Machine-learning estimates, not calculations

When CuZn (110) in contact with MoB$_{2}$ (10−14) is calculated with ML-predicted r2SCAN+rVV10 (remark: this method has passed no lab check, and failed one on pairs that react), the interface separation energy is 2.9 J m-2.

We ran ML-predicted r2SCAN+rVV10 on orthorhombic IrGe (001) grown on tetragonal BaTiO$_{3}$ (100) (remark: this method failed a lab check: work of separation) and found that its work of separation per unit area is 1.22 J m-2.

When hexagonal ZrNi$_{3}$ (0001) grown on body-centered tetragonal In (101) is calculated with ML-predicted r2SCAN+rVV10, the work of separation per unit area is 2.59 J m-2.

When orthorhombic Y$_{4}$C$_{5}$ (110) grown on D0a TaNi$_{3}$ (001) is calculated with ML-predicted r2SCAN+rVV10, the work of separation per unit area is 2.97 J m-2.

We ran ML-predicted r2SCAN+rVV10 on I4/m Ti5Se4(110) on I4/m Ta4N5(100) and found that its work of separation per unit area is 1.89 J m-2.

We ran ML-predicted r2SCAN+rVV10 on Amm2 BaTiO3(100) on P63/mmc CuAlO2(10-10) and found that its work of separation per unit area is 0.92 J m-2.

When P63/mcm Sc5Ge3(0001) on P63/mmc BaAgP(0001) is calculated with ML-predicted r2SCAN+rVV10 (remark: this method failed a lab check: work of separation), the work of separation per unit area is 1.64 J m-2.

When Pm-3m TaIr3(100) on Fm-3m NaCl(110) is calculated with ML-predicted r2SCAN+rVV10 (remark: this method failed a lab check: work of separation), the work of separation per unit area is 0.71 J m-2.

We ran ML-predicted r2SCAN+rVV10 on Fd-3m LiGa(111) on Fm-3m DyH2(111) and found that its work of separation per unit area is 1.02 J m-2.

We ran ML-predicted r2SCAN+rVV10 on α-Pt$_{2}$Si (112) grown on rhombohedral KErS$_{2}$ (10-14) (remark: this method failed a lab check: work of separation) and found that its work of separation per unit area is 1.04 J m-2.

We ran ML-predicted r2SCAN+rVV10 on rhombohedral KLaO$_{2}$ (0001) grown on rhombohedral BiI$_{3}$ (0001) and found that its work of separation per unit area is 0.25 J m-2.

When rhombohedral RbHoS$_{2}$ (0001) grown on cubic Ge (100) is calculated with ML-predicted r2SCAN+rVV10, the work of separation per unit area is 0.3 J m-2.

We ran ML-predicted r2SCAN+rVV10 on Ba (110) in contact with CaF$_{2}$ (110) (remark: this method failed a lab check: a work of adhesion's change between two substrates) and found that its interface separation energy is 0.44 J m-2.

When Pm-3n W(111) on Fm-3m AgBr(111) is calculated with ML-predicted r2SCAN+rVV10 (remark: this method failed a lab check: work of separation), the work of separation per unit area is 2.1 J m-2.

We ran ML-predicted r2SCAN+rVV10 on tetragonal V$_{8}$N (100) grown on tetragonal SrGa$_{4}$ (112) and found that its work of separation per unit area is 3.24 J m-2.

We ran ML-predicted r2SCAN+rVV10 on Au (001) in contact with Al-ended V$_{2}$AlC (0001) (remark: this method has passed no lab check, and failed one on pairs that react) and found that its interface separation energy is 3.2 J m-2.

When Cmm2 V2MoO8(010) on I4/mmm Th2N2Te(101) is calculated with ML-predicted r2SCAN+rVV10, the work of separation per unit area is 1.9 J m-2.

We ran ML-predicted r2SCAN+rVV10 on orthorhombic Ir$_{2}$Si (001) grown on orthorhombic YF$_{3}$ (010) (remark: this method failed a lab check: work of separation) and found that its work of separation per unit area is 0.42 J m-2.

We ran ML-predicted r2SCAN+rVV10 on anti-Ruddlesden-Popper Ca$_{4}$P$_{2}$O (001) grown on cubic KCl (110) and found that its work of separation per unit area is 0.47 J m-2.

We ran ML-predicted r2SCAN+rVV10 on Ag (001) in contact with LiYF$_{4}$ (101) (remark: this method failed a lab check: a work of adhesion's change between two substrates) and found that its interface separation energy is 0.4 J m-2.

We ran ML-predicted r2SCAN+rVV10 on Fm-3m Ir(111) on I4/mmm La2BiO2(103) and found that its work of separation per unit area is 2.24 J m-2.

When trigonal SiTe$_{2}$ (0001) grown on tetragonal Ta$_{3}$B$_{2}$ (110) is calculated with ML-predicted r2SCAN+rVV10, the work of separation per unit area is 3.03 J m-2.

We ran ML-predicted r2SCAN+rVV10 on rhombohedral SrCN$_{2}$ (01-12) grown on tetragonal InGaP$_{2}$ (100) [zincblende (110)] and found that its work of separation per unit area is 0.98 J m-2.

When hexagonal Sr (10-10) grown on rock-salt LiI (110) is calculated with ML-predicted r2SCAN+rVV10 (remark: this method failed a lab check: work of separation), the work of separation per unit area is 0.36 J m-2.